- In₀.₂₅Al₀.₀₆₂₅Ga₀.₆₈₇₅Sb/AlₓGa₁₋ₓSb (x = 0.8125) interface grown on Hg₀.₆₂₅Mg₀.₃₇₅Se(001): ML-HSE06 with spin–orbit coupling (remark: this method failed a lab check) conduction band offset of Al₀.₈₁₂₅Ga₀.₁₈₇₅Sb with respect to In₀.₂₅Al₀.₀₆₂₅Ga₀.₆₈₇₅Sb 0.40 eV
- orthorhombic Bi₈KMg₇Sr [Pca2₁, No. 29], neutral V_Mg defect, Mg-rich chemical potentials: ML-r2SCAN+rVV10 formation energy 1.55 eV
- tetragonal Be₃CdTe₄ [I4̄2m, No. 121], temperature: 300: ML-r2SCAN κ_L (avg., isotopically pure, 300 K, r2SCAN-BTE) 11.1 W m-1 K-1
- monoclinic Al₂Au₇InMg [C2/m, No. 12]: ML-r2SCAN ħω_p 6.00 eV
- Ta-Al-La-O glass (cation ratio Ta:Al:La = 49:27:24): ML-r2SCAN with HSE06's shift (remark: a learned potential made the glass; this method failed a lab check) estimated Tauc gap 5.00 eV
- stack of two GaFeS monolayers: ML-r2SCAN+rVV10 (remark: this method failed a lab check) work of adhesion (W_ad) 0.362 J m⁻²
- Au2Ga on AlN(0001): ML-r2SCAN interfacial energy 1.32 J m⁻²
- monoclinic O₄Y₂ [P2₁/c, No. 14]: ML-r2SCAN, without spin-orbit coupling, over all directions average electron effective mass 1.59 mₑ